{"formula": "(12-31) Sn2CuPd4Y surface", "sg": "P-6, no. 174", "xc": "ML-r²SCAN", "work function [eV]": 4.15}
{"formula": "amorphous B42.1O47.5N10.4", "xc": "ML-r²SCAN", "remark": "a learned potential made the glass", "ε(0)": 3.90}
{"formula": "Pb(111)/SrHfO3(001) interface", "xc": "ML-r2SCAN+rVV10 with HSE06 band edges", "φ_Bn [eV]": 2.07}
{"formula": "PbCu3HoSe2ClO9", "sg": "P-1, no. 2", "case": "300 K", "xc": "ML-r²SCAN", "isotopically pure lattice thermal conductivity [W/(m·K)]": 1.14}
{"formula": "(001) AlGaHgGeAs4 surface", "sg": "P21, no. 4", "xc": "ML-r²SCAN", "γ_surf [J m-2]": 0.57}
{"formula": "ZrFeSr2O6", "sg": "P4/mmm, no. 123", "xc": "ML-r2SCAN+U", "Drude plasma frequency [eV]": 2.25}
{"formula": "Y4CuTe3", "sg": "Cmmm", "case": "neutral Y vacancy, Y-rich", "xc": "ML-r²SCAN", "formation energy [eV]": 1.96}
{"formula": "Ta2MoO8", "sg": "P21/c", "case": "(100) surface", "xc": "ML-r²SCAN", "ionization potential [eV]": 8.17}
{"formula": "Sr2VInGeW2O12", "sg": "C2/m, no. 12", "xc": "ML-r2SCAN+U", "estimated band gap [eV]": 1.18}
{"formula": "In6Se7", "sg": "P21/m, no. 11", "case": "N dopant on a Se site", "xc": "ML-r2SCAN+rVV10 with HSE06 band edges", "remark": "further charges may be stable", "(0/-) charge transition level above the VBM [eV]": 0.01}
{"formula": "V6BiLuLa4O24", "sg": "F222, no. 22", "xc": "ML-r²SCAN", "isotope-pure κ_ph at T = 300 K, averaged over directions (BTE, r2SCAN) [W/(m·K)]": 1.55}
{"formula": "Sn7MoO16", "sg": "Immm, no. 71", "xc": "ML-r²SCAN", "ε(0)": 12.6}
{"formula": "amorphous Ca29.9Si15.4O42.7N12", "xc": "ML-r2SCAN with HSE06's shift", "remark": "a learned potential made the glass; this method failed a lab check", "estimated Tauc band gap [eV]": 4.40}
{"formula": "(100) HgBi4Ag surface", "sg": "F-43m, no. 216", "xc": "ML-r²SCAN", "γ_surf [J m-2]": 0.28}
{"formula": "NiIrPt2", "sg": "P222", "xc": "ML-r²SCAN", "bulk modulus [GPa]": 271}
{"formula": "Lu2PtB3C3Si", "sg": "R3", "case": "(12-32) surface", "xc": "ML-r²SCAN", "γ_surf [J m-2]": 1.78}